## Mg6Zn7Ge9H2Rh16 [P-3]
ML-r²SCAN results
633 nm reflectance: 53 %

## Hf2Ga7Al [P-4m2]
ML-r²SCAN results
633 nm reflectance: 62 %

## La2ScPt4Ge3 [P-4m2]
ML-r²SCAN results
633 nm reflectance: 43 %

## Ba3Al15Co2NiRh [I4/mmm]
ML-r²SCAN results
633 nm reflectance: 51 %

## Y4Ni2BiGe4 [C2/m]
ML-r²SCAN results
633 nm reflectance: 50 %

## W4Mo3Al [P4/mmm]
ML-r²SCAN results
633 nm reflectance: 58 %

## BiSi2Te4 [Cmcm]
ML-r2SCAN+rVV10 results
633 nm reflectance: 56 %

## PtHf5Au8 [F-43m]
ML-r²SCAN results
633 nm reflectance: 49 %

## CrAgSn4P7 [P2/m]
ML-r²SCAN results
633 nm reflectance: 43 %

## Sc2FeAuN [P4/mmm]
ML-r²SCAN results
633 nm reflectance: 45 %

## Pd8CaCu2 [C2/m]
ML-r²SCAN results
633 nm reflectance: 63 %

## Sr2Pd6Pt [C2/m]
ML-r²SCAN results
633 nm reflectance: 59 %

## Y21Mn4Al3Se20 [C2/m]
ML-r²SCAN results
633 nm reflectance: 33 %

## Ag3SiP4 [I-42m]
ML-r²SCAN results
633 nm reflectance: 30 %

## Cu2Ru [I4/mmm]
ML-r²SCAN results
633 nm reflectance: 69 %

## YCuSb2 [P4/nmm]
ML-r²SCAN results
633 nm reflectance: 49 %

## YAuCu4 [P-6m2]
ML-r²SCAN results
633 nm reflectance: 61 %

## TaNCuZn [F-43m]
ML-r²SCAN results
633 nm reflectance: 52 %

## YZn2Nb [P4/mmm]
ML-r²SCAN results
633 nm reflectance: 53 %

## Cu18IrPt2Au15 [Immm]
ML-r²SCAN results
633 nm reflectance: 67 %

## Na2Y2Cd3 [I4/mmm]
ML-r²SCAN results
633 nm reflectance: 56 %

## Ti3NiAl3Ge2 [P-62m]
ML-r²SCAN results
633 nm reflectance: 52 %

## Hf3TaRu2 [P4/mmm]
ML-r²SCAN results
633 nm reflectance: 56 %

## ZrMo2 [Fd-3m]
ML-r²SCAN results
633 nm reflectance: 65 %